Estimated by a model fitted to DFT

| compound | symmetry | system | theory | result |
|---|---|---|---|---|
| 3C-SiC | - | complex of Cl at the C position and a Na interstitial defect (Cl_C–Na_i) | ML-estimated hybrid DFT (HSE06) | binding energy (> 0 is attractive) for neutral pair from neutral constituents 0.36 eV |
| bixbyite In2O3 | Ia-3 | Sn on In's site next to Te on O's site | ML-predicted hybrid DFT (HSE06) | binding energy (> 0 is attractive) for (Sn_In-Te_O)^{•••••} from Sn_In^{•} + Te_O^{••••} -1.35 eV |